ML estimates for known or invented materials (not first-principles results)

When hexagonal Ba₃Rh(CN)₃ (P6₃/m) is calculated with ML-r²SCAN, the formation energy is -0.76 eV per atom. When LaGe3N5 (P-6m2) is calculated with ML-r²SCAN, the formation energy is -0.42 eV per atom. When orthorhombic La₂Pt₂Ag (Cmmm) is calculated with ML-r2SCAN+rVV10, the formation energy is -0.95 eV per atom. When tetragonal KBrF (I4/mmm) is calculated with ML-r2SCAN+rVV10, the formation energy is -1.98 eV per atom.